Estimates, from a fitted model

ML-estimated direct band gap [electronvolts]
Zr$_2$W$_{1.6}$Te$_{2.4}$Br$_2$O$_{11}$ 3.36
Cs2Cd5As4 0.69
Li6SnSO8 6.20
Al0.4In0.6As 1.52
TbSI 3.49
Mg$_2$Cd$_3$S$_5$ 3.42
GeO 3.17
Sr$_6$Nb$_3$Bi$_3$O$_{25}$Cl$_2$ 3.90